# Approximate values from a learned model for materials that may not exist

| Formula | Space group | Functional | ΘD from the first moment of the phonon DOS [K] |
|---|---|---|---|
| tetragonal BBi₂O₄Br | P4/mmm, No. 123 | ML-r2SCAN meta-GGA | 717 |
| KCl3 | P-31c | ML-r²SCAN+U+rVV10 | 276 |
| monoclinic Ca₅MnC₅ | C2/m, No. 12 | ML-r²SCAN+rVV10 | 697 |
| tetragonal MgZnSn₂As₄ | I-4, No. 82 | ML-r²SCAN+rVV10 | 320 |
| hexagonal BaGeAs | P6₃/mmc, No. 194 | ML-r²SCAN+rVV10 | 214 |
| orthorhombic La₂CrSb₃As₂Se | Cmm2, No. 35 | ML-r2SCAN meta-GGA | 241 |
| monoclinic Sr₂Ca₁₅MnAs₁₄ | C2, No. 5 | ML-r²SCAN+rVV10 | 286 |
| triclinic In₂Ga₃Fe₅F₃₀ | P-1, No. 2 | ML-r²SCAN+U | 564 |
| Gd₂Pd₂O₇ pyrochlore | - | ML-r2SCAN meta-GGA | 687 |
| orthorhombic Ti₂Ge₃Si | Pmma, No. 51 | ML-r2SCAN meta-GGA | 411 |
| monoclinic Sr₃SnAlO₆ | C2/c, No. 15 | ML-r²SCAN+U | 580 |
| ZnNbVO6 | Cm | ML-r²SCAN+U | 728 |
| tetragonal Hf₂Al | I4/mmm, No. 139 | ML-r2SCAN meta-GGA | 301 |
| orthorhombic BiCdTe₂Cl | Pnma, No. 62 | ML-r2SCAN meta-GGA | 186 |
| triclinic MnGa₂OTe₃ | P1, No. 1 | ML-r2SCAN meta-GGA | 324 |
| orthorhombic LiAlCr₄S₈ | Cmcm, No. 63 | ML-r2SCAN meta-GGA | 515 |
| orthorhombic (OF₂)(PF₅) | Pmn2₁, No. 31 | ML-r²SCAN+rVV10 | 785 |
| tetragonal Cs₄Mn₄Cl₉F₃ | I4/mcm, No. 140 | ML-r²SCAN+U | 273 |
| orthorhombic Cu₃C | Pnma, No. 62 | ML-r2SCAN meta-GGA | 508 |
| orthorhombic CaScRh₂Zn | Imm2, No. 44 | ML-r2SCAN meta-GGA | 286 |
| cubic Mg₁₁In₃Ga₄ | Fm-3m, No. 225 | ML-r2SCAN meta-GGA | 293 |
| monoclinic C₄H₁₂CoO₉ | Cc, No. 9 | ML-r²SCAN+U | 2087 |
| orthorhombic Li₄O(O₂) | Pnma, No. 62 | ML-r2SCAN meta-GGA | 801 |
| triclinic Sr₄Mn₂Al₂VSn₂O₁₆ | P-1, No. 2 | ML-r²SCAN+U | 671 |
| Al2In | P63/mmc | ML-r2SCAN meta-GGA | 301 |
| hexagonal thallium indium disulfide | P6₃/mmc, No. 194 | ML-r2SCAN meta-GGA | 267 |
| trigonal Ce₆ZnPd₂O₁₃ | P3₁, No. 144 | ML-r²SCAN+U | 524 |
| monoclinic SmPbF₇ | P2₁/c, No. 14 | ML-r2SCAN meta-GGA | 469 |
| monoclinic bismuth disulfide | C2/m, No. 12 | ML-r²SCAN+rVV10 | 334 |
| cubic gadolinium nitride | Fm-3m, No. 225 | ML-r2SCAN meta-GGA | 478 |
| La2InTaO7 | Imma | ML-r2SCAN meta-GGA | 598 |
| orthorhombic Gd₃Ti₂In₃W₄O₁₈ | Pca2₁, No. 29 | ML-r2SCAN meta-GGA | 627 |